* non-crystalline Al₂O₃-B₂O₃-GeO₂ (34 mol% B₂O₃ and 11.3 mol% GeO₂, balance Al₂O₃): ML-r2SCAN with HSE06's shift (remark: a learned potential made the glass; this method failed a lab check) predicted Tauc gap 5.64 eV
* GeSn2 in I4/mcm, neutral Ge vacancy, Ge-rich: ML-r2SCAN ΔE_f 0.88 eV
* Ru in P6₃/mmc, hexagonal, gold dissolved at low concentration: ML-r2SCAN solution energy referenced to the solute's elemental chemical potential 1.45 eV
* β-BaB₂O₄ (112̄0) on tetragonal Ba₂ZnN₂ (001): ML-r2SCAN+rVV10 with HSE06 band edges E_v(BaB₂O₄) - E_v(Ba₂ZnN₂) -4.08 eV
* amorphous Si73C13H14 at 2.300 g/cm³: ML-r2SCAN+rVV10 (remark: a learned potential made the glass) formation energy 0.23 eV atom⁻¹
* Mg₈In₈Ga₇BiSb₈ in Cmc2₁, orthorhombic: ML-r2SCAN predicted band gap E_g 0.00 eV
* non-crystalline As₁₃Si₅₀Sn₈Te₂₉: ML-r2SCAN+rVV10 (remark: a learned potential made the glass) modulus of elasticity in tension 42.7 GPa
* Al host with Br solute at T = 800 K: ML-r2SCAN free energy of grain boundary segregation -1.60 eV
* cubic CaO (100) on hexagonal BN (0001): ML-r2SCAN+rVV10 (remark: this method failed a lab check) separation work 0.38 J/m^2
* NaAgF₂ in C2/m, monoclinic: ML-r2SCAN predicted band gap E_g 1.95 eV
* KAl₂Ga₃Sb₃As₅ in P4₂/m, tetragonal: ML-HSE06 predicted band gap E_g 1.18 eV
* BiCuSI₂ in P3m1, trigonal, (101̄3) surface plane: ML-r2SCAN+rVV10 surface formation energy 0.27 J/m^2